# Values estimated by a neural network for possibly hypothetical materials

crystal & space group & functional & ε(0) \\
\hline
AgLi3Mg2I8 & Pmma & ML-r²SCAN & 9.7 \\
Sm2MgZrS6 & P21/c & ML-HSE & 20.4 \\
LaAuSnTe3 & P-4 & ML-r²SCAN & 45.4 \\
SrZr4N6 & Cmcm & ML-r²SCAN & 48.1 \\
AgVP2Se6 & P2/c & ML-r2SCAN+rVV10 and PBEsol+U & 16.1 \\
MgHo2O4 & P3m1 & ML-r²SCAN & 13.5 \\
GdBiS3 & Pnma & ML-r2SCAN and HSE06 & 31.9 \\
YSeO3·H2O & P21/c & ML-r2SCAN and r2SCAN+rVV10 & 8.6 \\
La2AcPuO8 & P2/m & ML-r²SCAN & 21.6 \\
AgAl3Sb2Te2 & P-4m2 & ML-r²SCAN & 10.4 \\
RbKTl2Te2 & P-3m1 & ML-r2SCAN and r2SCAN+rVV10 & 16.5 \\
InV3O8 & P1 & ML-r2SCAN+U and HSE06 & 16.4 \\